Estimated by a model fitted to DFT

crystal & case & functional & binding energy of the complex (energy released on pairing) for V_O^+2 + vanadium_i^+2 ⇌ (V_O-vanadium_i)^+4 [eV] \\
\hline
low quartz (silica) & interstitial vanadium adjacent to an O vacancy & estimated HSE06 hybrid DFT & -2.09 \\